Wherever a method is named below, the value is a machine-learned estimate of what it would give, not a calculation or measurement. Some random noise has been added.

Note that the ML-HSE06 total neutral-cluster binding energy for the vacancy-centred SeSiV cluster in Ge (germanium) is about 2.80 eV.
The table lists the ML-r2SCAN minimum segregation energy (interface minus semiconductor interior, at the most favourable site) for YGa$_{6}$ on Si(001) with a single H interstitial at the interface (remark: an idealized interface) as -1.11 eV.
ML-r2SCAN | the Zn(0001)-on-rutile-structured TiO$_{2}$(110) interface carrying a sheet density of 1.0e15 Cr atoms per cm² (remark: not checked against measurements) | relaxed work of separation (impurity left on the energetically preferred surface) | 1.8 J m-2
If ML-HSE06 is used for the Au–S complex (Au_i–S_Ge) in zincblende GeSi (an ordered alloy), the resulting binding energy (neutral defects, energy released on pairing) is about 2.06 eV.
The ML-HSE06 data give the pair binding energy (energy of the isolated neutral defects minus that of the neutral pair) for ML MoSe$_{2}$ containing an adsorbed Zr atom and an extra Hf atom on the monolayer as nearest neighbours as 1.8 eV.
